Surrogate-model predictions

ML-estimated r²SCAN+rVV10 predicts that fcc Co(110)/orthorhombic Cr3C2(001) has an interface separation energy of 4.81 J/m^2.
ML-estimated r²SCAN+rVV10 gives C15 HfMo2(110)/fcc Rh(110) an interface separation energy of 6.27 J/m^2.
ML-estimated r²SCAN+rVV10 predicts that the Ga(010)/CdF2(110) interface (remark: this method failed a lab check: a work of adhesion's change between two substrates) has a work of interfacial separation per unit area of 1.12 J/m^2.
ML-estimated r²SCAN+rVV10 gives orthorhombic BaBr2(001)/rhombohedral TlBiS2(0001) an interface separation energy of 0.28 J/m^2.
ML-estimated r²SCAN+rVV10 predicts that cubic LaZn(110)/C15 HfMo2(111) has an interface separation energy of 3.47 J/m^2.
ML-estimated r²SCAN+rVV10 predicts that Pm-3n Mo3Si(100) on R-3c AlF3(10-14) (remark: this method failed a lab check: work of separation) has an interface separation energy of 0.69 J/m^2.
ML-estimated r²SCAN+rVV10 predicts that L21 Co2FeAl(100)/hexagonal Mg(0001) has an interface separation energy of 3.03 J/m^2.
ML-estimated r²SCAN+rVV10 predicts that tetragonal MoO2(100)/orthorhombic MgSiN2(100) (remark: this method failed a lab check: work of separation) has an interface separation energy of 2.19 J/m^2.
ML-estimated r²SCAN+rVV10 predicts that cubic LaCd(110)/cubic ZnAl2O4(110) (remark: this method failed a lab check: work of separation) has an interface separation energy of 1.6 J/m^2.
ML-estimated r²SCAN+rVV10 gives cubic LaRu2(100)/hexagonal MoC(10-11) an interface separation energy of 3.71 J/m^2.
ML-estimated r²SCAN+rVV10 gives P63/mmc Ti2GaN(0001) on Cmcm BaPd(111) an interface separation energy of 2.66 J/m^2.
ML-estimated r²SCAN+rVV10 gives tetragonal Fe2B(101)/D0a TaNi3(001) an interface separation energy of 4.3 J/m^2.